ML estimates for known or invented materials (not first-principles results):

ML-r2SCAN with HSE06 band edges run on ZrC on top of AlGaN2 (000-1) (remark: this method failed a lab check) finished: Schottky barrier to the conduction band = 1.1 eV
ML-r2SCAN with HSE06 band edges run on Hf5Sn3 on top of c-BN (001) (remark: this method failed a lab check) finished: Schottky barrier to the conduction band = 3.0 eV
ML-r2SCAN with HSE06 band edges run on ScNi2Ga on top of α-Ga2O3 (0001) (remark: this method failed a lab check) finished: Schottky barrier to the conduction band = 0.0 eV
ML-r2SCAN with HSE06 band edges run on HfAl3 on top of BP (001) (remark: this method failed a lab check) finished: Schottky barrier to the conduction band = 1.0 eV
ML-r2SCAN with HSE06 band edges run on Eu on top of β-Ga2O3 (100) (remark: this method failed a lab check) finished: Schottky barrier to the conduction band = 0.0 eV
ML-r2SCAN with HSE06 band edges run on V2AlC on top of InAs (001) (remark: this method failed a lab check) finished: Schottky barrier to the conduction band = -0.5 eV
ML-r2SCAN with HSE06 band edges run on VPt2 on top of InAlAs2 (001) (remark: this method failed a lab check) finished: Schottky barrier to the conduction band = 0.7 eV
ML-r2SCAN with HSE06 band edges run on ErH2 on top of SiGe (001) (remark: this method failed a lab check; 4f levels left out) finished: Schottky barrier to the conduction band = 0.3 eV
ML-r2SCAN with HSE06 band edges run on Hf3Rh5 on top of 3C-SiC (110) (remark: this method failed a lab check) finished: Schottky barrier to the conduction band = 0.7 eV
ML-r2SCAN with HSE06 band edges run on ScNi2 on top of AlGaAs2 (110) (remark: this method failed a lab check) finished: Schottky barrier to the conduction band = 0.7 eV
ML-r2SCAN with HSE06 band edges run on CoIn2 on top of Si (001) (remark: this method failed a lab check) finished: Schottky barrier to the conduction band = 0.6 eV
ML-r2SCAN with HSE06 band edges run on TiAl2 on ZnS(001) (remark: this method failed a lab check) finished: Schottky barrier to the conduction band = 1.0 eV
ML-r2SCAN with HSE06 band edges run on TiIr on top of ZnTe (001) (remark: this method failed a lab check) finished: Schottky barrier to the conduction band = 1.2 eV
ML-r2SCAN with HSE06 band edges run on MnSi on top of O-terminated diamond (111) (remark: this method failed a lab check) finished: Schottky barrier to the conduction band = 2.9 eV
ML-r2SCAN with HSE06 band edges run on NbRh on top of β-Ga2O3 (010) (remark: this method failed a lab check) finished: Schottky barrier to the conduction band = 0.3 eV
ML-r2SCAN with HSE06 band edges run on Ti2Pd on c-BN(001) (remark: this method failed a lab check) finished: Schottky barrier to the conduction band = 3.0 eV
ML-r2SCAN with HSE06 band edges run on HfOs on N-terminated diamond(111) (remark: this method failed a lab check) finished: Schottky barrier to the conduction band = 1.7 eV
ML-r2SCAN with HSE06 band edges run on YPd3 on top of Ge (001) (remark: this method failed a lab check) finished: Schottky barrier to the conduction band = 0.5 eV
ML-r2SCAN with HSE06 band edges run on W2B on top of AlP (001) (remark: this method failed a lab check) finished: Schottky barrier to the conduction band = 0.7 eV
ML-r2SCAN with HSE06 band edges run on ScCu on AlSb(001) (remark: this method failed a lab check) finished: Schottky barrier to the conduction band = 0.7 eV
ML-r2SCAN with HSE06 band edges run on NiSi2 on Ge(110) (remark: this method failed a lab check) finished: Schottky barrier to the conduction band = 0.5 eV
ML-r2SCAN with HSE06 band edges run on ErAu2 on 4H-SiC(0001) (remark: this method failed a lab check; 4f levels left out) finished: Schottky barrier to the conduction band = 1.5 eV
ML-r2SCAN with HSE06 band edges run on CuS2 on top of InAlAs2 (001) (remark: this method failed a lab check) finished: Schottky barrier to the conduction band = 0.6 eV
ML-r2SCAN with HSE06 band edges run on IrGa on top of Ge (110) (remark: this method failed a lab check) finished: Schottky barrier to the conduction band = 0.6 eV